Surrogate-model predictions

* Na (111) (Im-3m)/NiSb (10-10) (P6_3/mmc): estimated r2SCAN+rVV10 W_sep 1.4 J/m2
* I4/m Nb5Te4(110) on P4/mmm TaRu(101): estimated r2SCAN+rVV10 W_sep 2.1 J/m2
* LiPb (10-11) (R-3m)/Co2Si (100) (Pnma): estimated r2SCAN+rVV10 W_sep 2.7 J/m2
* Ni3B (010) (Pnma)/CuPN2 (100) (I-42d): estimated r2SCAN+rVV10 (remark: this method failed a lab check: work of separation) W_sep 3.8 J/m2
* Hf (10-10) (P6_3/mmc)/V2AlC (10-10) (P6_3/mmc): estimated r2SCAN+rVV10 W_sep 3.5 J/m2
* P-62m Pd2Ge(10-10) on Fm-3m Mg2Sn(110): estimated r2SCAN+rVV10 (remark: this method failed a lab check: work of separation) W_sep 2.1 J/m2
* TiSi2 (021) (Cmcm)/Rb2S (110) (Fm-3m): estimated r2SCAN+rVV10 (remark: this method failed a lab check: work of separation) W_sep 0.8 J/m2
* Pd4S (100) (P-42_1c)/TaNi3 (100) (Pmmn): estimated r2SCAN+rVV10 W_sep 4.2 J/m2
* Th3P4 (110) (I-43d)/Mg2Si (110) (Fm-3m): estimated r2SCAN+rVV10 W_sep 1.5 J/m2
* Mg (0001) (P6_3/mmc)/V3S (110) (I-42m): estimated r2SCAN+rVV10 W_sep 1.8 J/m2
* AlSb (110) (F-43m)/Si3Ge (112) (P-4m2) [diamond structure (110)]: estimated r2SCAN+rVV10 W_sep 1.5 J/m2
* P4/mmm CoPt(101) on P21/m V2O5(001): estimated r2SCAN+rVV10 (remark: this method failed a lab check: work of separation) W_sep 1 J/m2
* Pm-3m HoHg(100) on Fm-3m Rh(111): estimated r2SCAN+rVV10 W_sep 4.4 J/m2
* TiIr3 (111) (Pm-3m)/K2Se (111) (Fm-3m): estimated r2SCAN+rVV10 (remark: this method failed a lab check: work of separation) W_sep 0.8 J/m2
* Rb2PtS2 (011) (Immm)/Pr2O2Te (101) (I4/mmm): estimated r2SCAN+rVV10 W_sep 0.6 J/m2
* P6322 Ni3N(0001) on P42/mnm RuO2(101): estimated r2SCAN+rVV10 W_sep 2.9 J/m2
* Cmce BaSiN2(010) on Pnma LaGaO3(100): estimated r2SCAN+rVV10 W_sep 0.7 J/m2
* Pm-3m BaZrO3(110) on R-3c Ba3W2O9(01-12): estimated r2SCAN+rVV10 W_sep 1.3 J/m2
* Zr5Ge3 (0001) (P6_3/mcm)/GaAs (111)B (F-43m): estimated r2SCAN+rVV10 (remark: this method failed a lab check: work of separation) W_sep 2.6 J/m2
* Ni3S2 (10-11) (R32)/IrO2 (110) (P4_2/mnm): estimated r2SCAN+rVV10 W_sep 1.5 J/m2
* La2Hf2O7 (110) (Fd-3m)/CuI (110) (F-43m): estimated r2SCAN+rVV10 W_sep 0.4 J/m2
* Os(0001) on BiOCl(001) (matlockite structure): estimated r2SCAN+rVV10 (remark: this method failed a lab check: a work of adhesion's change between two substrates) W_sep 0.5 J/m2
* Al (111) (Fm-3m)/Ba3W2O9 (01-12) (R-3c): estimated r2SCAN+rVV10 (remark: this method failed a lab check: work of separation) W_sep 0.7 J/m2
* Pm-3m ScPd3(100) on Fm-3m Th(100): estimated r2SCAN+rVV10 W_sep 3.6 J/m2